Values estimated by a neural network (not calculations).

Compound, Space group, Functional, Result
ScTe2, "P-3m1, trigonal", ML-DFT-r2SCAN, plasma frequency ω_p 3.88 eV
Sc5Te8, C2/m, ML-DFT-r2SCAN, unscreened plasma frequency ω_p from the r²SCAN functional 2.00 eV
ZnSc4GeC2, "P-6m2, hexagonal", ML-DFT-r2SCAN, plasma frequency ω_p 3.86 eV
RuMnGe2, "Amm2, orthorhombic", ML-DFT-r2SCAN, plasma frequency ω_p 3.52 eV
Y2AsTe, "P-6m2, hexagonal", ML-DFT-r2SCAN, plasma frequency ω_p 3.42 eV
HgRh4Y3, "R-3m, rhombohedral", ML-DFT-r2SCAN, plasma frequency ω_p 4.04 eV
Y4LaSe6, "Cmcm, orthorhombic", ML-DFT-r2SCAN, plasma frequency ω_p 2.80 eV
LaDyTa2Ga4, R-3m, ML-DFT-r2SCAN, plasma frequency ω_p 3.05 eV
Pd12Fe3GaZr, "P4/mmm, tetragonal", ML-DFT-r2SCAN, plasma frequency ω_p 2.98 eV
Ti4BN, "Imma, orthorhombic", ML-DFT-r2SCAN, plasma frequency ω_p 2.29 eV
Y2Pt3Zn2, Pbam, ML-DFT-r2SCAN, plasma frequency ω_p 3.69 eV
Rh8PtAg4Ni3Zr8Mg8, "P63mc, hexagonal", ML-DFT-r2SCAN, plasma frequency ω_p 2.46 eV
Au2Ga3Zn4Mg4, "Cmmm, orthorhombic", ML-DFT-r2SCAN, plasma frequency ω_p 6.15 eV
AuCu2Ga14Mg3Ca3, "C222, orthorhombic", ML-DFT-r2SCAN, plasma frequency ω_p 4.37 eV
Au4Ba4Sr3, "Immm, orthorhombic", ML-DFT-r2SCAN, plasma frequency ω_p 2.28 eV
Pt4Pd3IrSi4, "P-43m, cubic", ML-DFT-r2SCAN, plasma frequency ω_p 4.98 eV
Mg2InSb2, P-3m1, ML-DFT-r2SCAN, plasma frequency ω_p 3.65 eV
LuTl15P2Ru2Pb12, "I4/mmm, tetragonal", ML-DFT-r2SCAN, plasma frequency ω_p 2.86 eV
BaLa3Al2, Pmc21, ML-DFT-r2SCAN, plasma frequency ω_p 1.79 eV
TbCu2Ga3, P6/mmm, ML-DFT-r2SCAN, plasma frequency ω_p 5.09 eV
InTl2MgBa, "I-4m2, tetragonal", ML-DFT-r2SCAN, plasma frequency ω_p 4.08 eV
Cu9Li6Te3S2, "P63/mmc, hexagonal", ML-DFT-r2SCAN, plasma frequency ω_p 2.33 eV
Ag2Ti7, "P-31m, trigonal", ML-DFT-r2SCAN, plasma frequency ω_p 2.17 eV
Rh6ZrY, "P4/mmm, tetragonal", ML-DFT-r2SCAN, plasma frequency ω_p 5.30 eV